Values estimated by a neural network for real and hypothetical materials:

Calculations on Mg4Pt5Sn in #123 with ML-r2SCAN yield an interband contribution to ε_2 at 0.5 eV of 69.

With ML-r2SCAN, we obtain for Mg3Ta2Ga2Ag in #107 an interband contribution to ε_2 at 0.5 eV of 38.6.